Surrogate-model predictions

1. fluorite calcium difluoride, Si-for-Ca substitution adjacent to a C-for-F substitution: ML-predicted HSE06 hybrid DFT complex binding energy (positive = bound) for C_F′′ + Si_Ca′′ → (C_F–Si_Ca)′′′′ 0.91 eV
2. 4H-carborundum, Cl-for-C substitution adjacent to a Be-for-C substitution: ML-predicted HSE06 hybrid DFT complex binding energy (positive = bound) for Be_C′′ + Cl_C^{•} → (Be_C–Cl_C)′ 1.65 eV
3. zinc-blende AlAs (F-43m), Te on As's site next to Zr on Al's site: ML-estimated HSE06 hybrid DFT complex binding energy (positive = bound) for neutral pair from neutral constituents 0.85 eV
4. cassiterite (tin(IV) oxide), Zr-for-Sn substitution adjacent to an In-for-Sn substitution: ML-HSE06 hybrid DFT complex binding energy (positive = bound) for neutral pair from neutral constituents 0.36 eV
5. rhombohedral perovskite lanthanum aluminium oxide, Co in an interstitial position adjacent to a Ge-for-Al substitution: surrogate HSE06 hybrid DFT complex binding energy (positive = bound) for Ge_Al^{×} + Co_i^{×} → (Ge_Al–Co_i)^{×} 0.4 eV
6. diamond cubic elemental silicon, Si self-interstitial adjacent to Cu in an interstitial position: ML-predicted HSE06 hybrid DFT complex binding energy (positive = bound) for Cu_i^{×} + Si_i^{×} → (Cu_i–Si_i)^{×} 1.43 eV
7. rutile titanium(IV) oxide, La-for-Ti substitution adjacent to a Ge-for-Ti substitution: estimated HSE06 hybrid DFT complex binding energy (positive = bound) for neutral pair from neutral constituents 0.16 eV
8. A-type lanthanum sesquioxide, Sb-for-La substitution adjacent to a Be-for-La substitution: ML-predicted HSE06 hybrid DFT complex binding energy (positive = bound) for Be_La^{•} + Sb_La^{••} → (Be_La–Sb_La)^{•••} 0.59 eV